Surrogate-model predictions

Formula; Space group; System; Theory; Remark; Result
β-Ga2O3; C2/m; first-neighbour pair formed by the C_Ga substitutional defect and one C atom in place of a host Ga atom; estimated HSE06; shallow levels aren't counted; +3/+2 ionization level above the VBM 0.55 eV
α-Al2O3; R-3c; complex of a Fe atom occupying an Al site and a Cu_i interstitial; estimated HSE06; shallow levels aren't counted; ε(-2/-3) − E_V 8.08 eV
monoclinic HfO2; -; first-neighbour pair formed by the O interstitial and In on the Hf sublattice; ML-HSE06; shallow levels aren't counted; -1/-3 ionization level above the VBM 2.7 eV
wurtzite GaN; -; Ca_Ga-Ge_Ga pair; estimated HSE06; -; binding energy in the neutral charge state 3.27 eV
zinc-blende ZnTe; -; substitutional W on the Zn sublattice diffusing with a Zn vacancy in the -2 charge state; estimated r2SCAN; -; kinetic barrier to long-range diffusion 1.58 eV
4H-silicon carbide; P63mc, no. 186; vanadium at the Si position next to Li in an interstitial position; surrogate HSE06 hybrid DFT; shallow levels aren't counted; (2+/+) defect level above the top of the valence band 0.63 eV
diamond-cubic Ge; -; single O interstitial in the first coordination shell of Br occupying one Ge site; ML-estimated HSE06; -; E_B (neutral) 0.45 eV
Si; -; defect pair of vanadium at an interstitial site and cobalt at an interstitial site; surrogate hybrid DFT (HSE06); shallow levels aren't counted; (2+/+) level relative to the valence band maximum 0.45 eV
CaF2; Fm-3m; Ba on Ca's site next to a vacancy of Ca; ML-HSE06; -; binding energy for Ba_Ca(0) + v_Ca(-1) → Ba_Ca–v_Ca(-1) 0.59 eV
LiTaO3; R3c; migration of interstitial Al, rhombohedral, charge +1; ML-r2SCAN; -; migration enthalpy 1.44 eV
ZnS; F-43m; W migration by the interstitial mechanism, zinc-blende, charge +4; ML-r2SCAN; -; migration barrier 1.58 eV
wurtzite AlN; -; Ag on Al's site next to a vacancy of Al; estimated HSE06; -; neutral complex dissociation energy 1.41 eV
diamond; -; B_C-H_i pair; ML-estimated HSE06; -; pair binding energy at total charge 0 2.07 eV
alpha-quartz GeO2; -; nearest-neighbour configuration of the Mo_Ge substitutional defect and F substituting for O; surrogate HSE06; shallow levels aren't counted; location of ε(+2/+1) above the valence band edge 2.03 eV
CdTe; -; Ta(i) in charge state +5, zinc-blende; ML-estimated HSE06; -; energy barrier for diffusion (excluding formation) 1.65 eV
baddeleyite (ZrO2); -; complex of Ag on the Zr site and an extra, interstitial F atom; estimated HSE06; -; neutral binding energy 1.37 eV
WS2; -; Li(i) in charge state +1, bulk 2H; ML-predicted r2SCAN; -; diffusion barrier 0.76 eV
cubic BN; -; O-on-N substitution directly beside a single Sr atom replacing B; surrogate HSE06; shallow levels aren't counted; location of ε(+2/+1) above the valence band edge 0.07 eV
β-Si3N4; -; substitutional Ga on the Si site and the C_Si substitutional defect side by side; estimated HSE06; -; binding energy of the pair in charge state -3 -0.63 eV
hexagonal La2O3; -; Fe_La-Hf_La complex; surrogate HSE06; -; neutral binding energy 2.53 eV
anatase TiO2; I41/amd; Al-on-Ti substitution paired with the Ni interstitial at nearest-neighbour distance; ML-predicted HSE06; -; binding energy (positive if they attract) (Fermi level at mid-gap) 0.51 eV
α-quartz SiO2; -; germanium replacing a silicon atom paired with lithium in place of one silicon atom; surrogate HSE06; shallow levels aren't counted; -2/-3 level, VBM-referenced 4.22 eV
zinc-blende GaAs; -; rhenium on the gallium site paired with a sulfur atom occupying an arsenic site; ML-estimated HSE06; -; fixed-charge binding energy (q = 0) 0.69 eV
zinc-blende ZnSe; -; C_i in the 0 charge state; ML-estimated HSE06; -; kinetic barrier to long-range diffusion 1.17 eV